Approximate values: calculated results with some random noise added.

At the approximate r2SCAN meta-GGA level, the E_bind for (Hf_{Si}–Sn_{Si})⁰ formed from Hf_{Si}⁰ + Sn_{Si}⁰ (positive if bound) for Hf on the Si site complexed with Sn on the Si site in low quartz (silica) is -0.27 eV.
According to approximate HSE06+SOC, the valence band lineup (MgS₀.₄₃₇₅Te₀.₅₆₂₅ measured from In₀.₀₆₂₅Al₀.₉₃₇₅Sb) for MgS0.4375Te0.5625/In0.0625Al0.9375Sb on GaSb(110) equals -1.53 eV.
If approximate r2SCAN meta-GGA is used for Ba on the Hf site complexed with Ca on the Hf site in monoclinic hafnium oxide (P2₁/c) (remark: the host may rearrange around Ba_Hf–Ca_Hf(-2)), the resulting metastable (2-/3-) thermodynamic transition level above the valence band edge is 1.13 eV.
In approximate PBE0, the (2-/3-) thermodynamic transition level above the valence band edge associated with N on the O site complexed with Ti on the Hf site in ferroelectric orthorhombic hafnium oxide is 5.5 eV.
In approximate HSE06 hybrid DFT, the E_bind for neutral pair from neutral constituents (positive if bound) associated with In on the Sn site complexed with Zn on the Sn site in rutile tin dioxide (remark: the host may rearrange around In_Sn–Zn_Sn(0)) is about 1.89 eV.
With the approximate r2SCAN meta-GGA functional, the E_bind for (F_{O}–Hᵢ)²⁻ formed from F_{O}⁻ + Hᵢ⁻ (positive if bound) for F on O's site next to interstitial H in cubic Y2O3 (Ia-3) works out to about 0.0 eV.
Density functional theory with approximate r2SCAN meta-GGA puts the migration barrier for 3D percolation for migration of the Fe_{Al}–Vac_{Al} pair in aluminum arsenide (F4̄3m, zinc-blende, charge state -3, unpaired electrons: 5) at about 1.4 eV.
The approximate r2SCAN meta-GGA number for the unrelaxed Wad of Ir3Y on amorphous HfSiO4 (remark: a learned potential made the glass) is 1.75 J/m².
For Zn in place of Ga or In at the interface of In0.5Ga0.5As on InP(001) (1.43×10¹⁴ per cm²), the approximate r2SCAN meta-GGA partitioning energy (bulk In₀.₅Ga₀.₅As minus bulk InP) is about -0.4 eV.
Based on approximate r2SCAN meta-GGA, the vacancy–solute binding energy (positive values indicate attraction) for migration of the Mo_{Ag}–Vac_{Ag} pair in silver (Fm3̄m, fcc) is estimated at -0.01 eV.
